These calculated values have been blurred a little, so none is exact

| formula | system | theory | binding energy (positive if they attract) (Sc_Hf(-1) + Cu_i(+3) → Sc_Hf–Cu_i(+2)) [eV] |
|---|---|---|---|
| m-hafnium(IV) oxide | scandium-copper pair (Sc(Hf)–Cu(i)) | approximate HSE06 | 1.43 |